At the ML-DFT (r2SCAN) level, palladium containing dissolved sulfur at 650 kelvin shows a free energy of segregation to grain boundaries of -1.07 eV. At the ML-DFT (r2SCAN) level, nickel containing dissolved carbon at 450 kelvin shows a free energy of segregation to grain boundaries of -0.82 eV. At the ML-DFT (r2SCAN) level, nickel containing dissolved rhenium at 750 kelvin shows a free energy of segregation to grain boundaries of -0.16 eV. At the ML-DFT (r2SCAN) level, nickel containing dissolved phosphorus at 850 kelvin shows a free energy of segregation to grain boundaries of -1.01 eV. According to ML-DFT (r2SCAN), Zn in Pd at 500 K has a free energy of segregation to grain boundaries of -0.12 eV. According to ML-DFT (r2SCAN), nickel containing dissolved germanium at 650 kelvin has a free energy of segregation to grain boundaries of -0.37 eV. According to ML-DFT (r2SCAN), copper containing dissolved rhenium at 900 kelvin has a free energy of segregation to grain boundaries of -0.26 eV. At the ML-DFT (r2SCAN) level, titanium containing dissolved tellurium at 650 kelvin shows a free energy of segregation to grain boundaries of -0.45 eV. According to ML-DFT (r2SCAN), gold containing dissolved boron at 750 kelvin has a free energy of segregation to grain boundaries of -0.22 eV. According to ML-DFT (r2SCAN), platinum containing dissolved chromium at 650 kelvin has a free energy of segregation to grain boundaries of 0.07 eV. According to ML-DFT (r2SCAN), Sn in Pd at 700 K has a free energy of segregation to grain boundaries of -0.23 eV. According to ML-DFT (r2SCAN), molybdenum containing dissolved vanadium at 400 kelvin has a free energy of segregation to grain boundaries of -0.05 eV. According to ML-DFT (r2SCAN), S solute in hcp Co at 900 K has a free energy of segregation to grain boundaries of -0.92 eV. According to ML-DFT (r2SCAN), cobalt containing dissolved strontium at 550 kelvin has a free energy of segregation to grain boundaries of -2.00 eV. According to ML-DFT (r2SCAN), Li in Co at 550 K has a free energy of segregation to grain boundaries of -0.24 eV. According to ML-DFT (r2SCAN), iridium containing dissolved potassium at 500 kelvin has a free energy of segregation to grain boundaries of -2.13 eV. According to ML-DFT (r2SCAN), H in Ag at 750 K has a free energy of segregation to grain boundaries of 0.01 eV. According to ML-DFT (r2SCAN), aluminum containing dissolved barium at 500 kelvin has a free energy of segregation to grain boundaries of -2.25 eV. At the ML-DFT (r2SCAN) level, copper containing dissolved thallium at 700 kelvin shows a free energy of segregation to grain boundaries of -0.73 eV. According to ML-DFT (r2SCAN), copper containing dissolved phosphorus at 650 kelvin has a free energy of segregation to grain boundaries of -0.85 eV. According to ML-DFT (r2SCAN), Sr solute in hcp Co at 600 K has a free energy of segregation to grain boundaries of -1.86 eV. At the ML-DFT (r2SCAN) level, Mo in Ru at 700 K shows a free energy of segregation to grain boundaries of -0.15 eV. According to ML-DFT (r2SCAN), Ca in Pd at 900 K has a free energy of segregation to grain boundaries of -0.50 eV. According to ML-DFT (r2SCAN), Ta in Ru at 450 K has a free energy of segregation to grain boundaries of -0.26 eV.